Properties predicted by machine learning for materials that may not exist (not simulated directly):

compound & space group & case & method & energy to exchange two nearby atoms [eV] \\
\hline
bismuth(III) sulfide & R$\bar{3}$m & Bi–S exchange defect, charge: 0 & ML-r2SCAN+rVV10 & 2.80 \\